Values estimated by a neural network for real and hypothetical materials (not simulated directly)

[ML-r²SCAN, quasi-harmonic to first order] LaNiSnSi [Cmcm]: direction-averaged linear expansion coefficient αL(300 K) computed with the r2SCAN functional = 11.5 10⁻⁶/K
[ML-r²SCAN, quasi-harmonic to first order] Pd3Cu3Sn2 [P-6m2]: direction-averaged linear expansion coefficient αL(300 K) computed with the r2SCAN functional = 17.8 10⁻⁶/K
[ML-r²SCAN, quasi-harmonic to first order] Na8MoWO10 [P2_1/c]: direction-averaged linear expansion coefficient αL(300 K) computed with the r2SCAN functional = 22.4 10⁻⁶/K
[ML-r2SCAN] Ni3Pt [I4/mmm]: mean linear CTE at 300 K = 11.3 10⁻⁶/K
[ML-r²SCAN+rVV10, quasi-harmonic to first order] La10Hf3Te3N7 [P1]: direction-averaged linear expansion coefficient αL(300 K) computed with the r2SCAN functional = 8.2 10⁻⁶/K
[ML-r²SCAN, quasi-harmonic to first order] ZnScAlO4 [P21]: direction-averaged linear expansion coefficient αL(300 K) computed with the r2SCAN functional = 5.8 10⁻⁶/K
[ML-r²SCAN, quasi-harmonic to first order] TbB4Ir2Os2 [Immm]: direction-averaged linear expansion coefficient αL(300 K) computed with the r2SCAN functional = 5.7 10⁻⁶/K
[ML-r²SCAN, quasi-harmonic to first order] ZnTi4N5 [P-42m]: direction-averaged linear expansion coefficient αL(300 K) computed with the r2SCAN functional = 7.6 10⁻⁶/K
[ML-r2SCAN] LaGaGe [P3m1]: mean linear CTE at 300 K = 11.7 10⁻⁶/K
[ML-r²SCAN+U] LuTiMnRu3O12 [P-1]: mean linear CTE at 300 K = 6.0 10⁻⁶/K
[ML-r2SCAN] Ni2Mg3Ge [Fd-3m]: mean linear CTE at 300 K = 14.8 10⁻⁶/K
[ML-r2SCAN] Ti5HgB8 [P-6m2]: mean linear CTE at 300 K = 6.6 10⁻⁶/K